Zn4MnS5 (No. 8) | ML-r²SCAN | dE_g/dP: 52 meV/GPa